Estimates, from a fitted model

For each compound: ML-estimated incompressibility [GPa]; ML-estimated Debye temperature θ_D [K]; ML-estimated volume per atom [Å³]
MoSb2: 120 300 21.6
cubic Mg3Si3Bi2O12 [Ia-3d, cubic]: 101 470 11.92
EuGd2CuO5: 134 340 13.74
GaGe2HO6: 79 470 11.07
Zr3GeFe8 [P63/mmc]: 149 430 14.10
AlGa4: 62 280 18.65
LaNiTeO6: 128 400 13.04
La2SnO4(CO3): 117 390 13.38
Fe1.69Mg0.31MnS4: 71 340 18.30
Sm0.96La0.04CoO2.968: 181 480 10.66
Ba2DyPO6: 137 440 14.16
CoOCl: 38.0 290 15.69
Y2Si9Se36C: 17.5 170 27.5
Zn0.07Cd0.93Se: 53 190 27.7
SrAl: 32.3 270 31.7
Cd0.99Ag0.01Te: 40.7 160 33.2
HfWO4: 226 440 11.49
Zn2SiNa2O5: 82 430 12.67
LaGa [Cmcm]: 53 250 27.9
C2LiMgNaO6: 67 550 9.94
Ce3RhSb5: 75 220 26.7
CsMoP3O11: 33.5 340 15.18
Na3As2H10VCl2O11: 29.9 340 11.75
La2GaNi9: 130 350 14.62
Nd2H7C16O21: 25.0 320 11.61
Al2Fe3Si3S12: 53 360 19.11
CeFe4ClO8: 120 420 12.98
NdGdO3: 141 390 14.96
Eu0.92Pt4Sb10.08Sn1.92: 86 200 24.9
RuAs3: 134 390 18.08
BiGdO3: 86 280 15.58
Ca3S7: 49.9 350 22.1